# A fitted model's guesses for real and hypothetical materials (not calculations)

We ran ML-r²SCAN on Zr2AlRu (P4/mmm, #123) and found that its R at λ = 650 nm is 58.1 %. When Zr6ZnTe2 (P-62m, #189) is calculated with ML-r²SCAN, the R at λ = 650 nm is 58.2 %. When Ni9Be3C (P4/mmm, #123) is calculated with ML-r²SCAN, the R at λ = 650 nm is 63.4 %. We ran ML-r²SCAN on LaSc2Ag2Pt2 (R-3m, #166) and found that its R at λ = 650 nm is 57.0 %.